Estimated by a model fitted to DFT

## Im-3m Cr(111) on Pnma TaVO5(101)
ML-estimated r2SCAN+rVV10 results
remark: this method failed a lab check: work of separation
ideal work of separation: 2 J m-2

## HfO<sub>2</sub>(001) (P4<sub>2</sub>/nmc) on a BiVO<sub>4</sub>(010) (C2/c) substrate
ML-estimated r2SCAN+rVV10 results
ideal work of separation: 2.2 J m-2